{"formula": "CaLu2FeO6", "sg": "R3, no. 146", "xc": "ML-r²SCAN+U and HSE06", "maximum shear piezoelectric response d_shear [pC/N]": 12.8}
{"formula": "HgInPSe", "sg": "Pmn21, no. 31", "xc": "ML-r²SCAN+rVV10 and r²SCAN", "maximum shear piezoelectric response d_shear [pC/N]": 10.6}
{"formula": "ZnInAsS", "sg": "R3m", "xc": "ML-DFT-r2SCAN", "maximum shear piezoelectric response d_shear [pC/N]": 2.42}
{"formula": "Cs2Sr2YPu3WO12", "sg": "Cm, no. 8", "xc": "ML-r²SCAN+U and HSE06", "maximum shear piezoelectric response d_shear [pC/N]": 5.6}
{"formula": "CaSnWO6", "sg": "P312, no. 149", "xc": "ML-DFT-r2SCAN", "maximum shear piezoelectric response d_shear [pC/N]": 8.1}
{"formula": "BaCrTi(VO4)3", "sg": "R3c, no. 161", "xc": "ML-r²SCAN+U and HSE06", "maximum shear piezoelectric response d_shear [pC/N]": 5.2}
{"formula": "YGa3N4", "sg": "P-43m", "xc": "ML-DFT-r2SCAN", "maximum shear piezoelectric response d_shear [pC/N]": 10.1}
{"formula": "Ca2ZnP2", "sg": "Cmc21, no. 36", "xc": "ML-DFT-r2SCAN", "maximum shear piezoelectric response d_shear [pC/N]": 28.1}
{"formula": "Zr2RhGaBi2", "sg": "I-42d, no. 122", "xc": "ML-DFT-r2SCAN", "maximum shear piezoelectric response d_shear [pC/N]": 8.1}
{"formula": "PbCd3Mn4O12", "sg": "P3m1, no. 156", "xc": "ML-r²SCAN+U and HSE06", "maximum shear piezoelectric response d_shear [pC/N]": 6.7}
{"formula": "SrPt2Se3", "sg": "P41212, no. 92", "xc": "ML-DFT-r2SCAN", "maximum shear piezoelectric response d_shear [pC/N]": 1.77}
{"formula": "SrLaSbS", "sg": "R3m", "xc": "ML-r²SCAN+rVV10 and r²SCAN", "maximum shear piezoelectric response d_shear [pC/N]": 4.9}